Rough figures, taken from calculations and perturbed at random

{"formula": "monoclinic HfO2", "sg": "P21/c", "case": "Ca on Hf's site next to Ta on Hf's site", "xc": "approximate DFT-HSE06", "association energy for Fermi energy at mid-gap (energy released on pairing) [eV]": 0.81}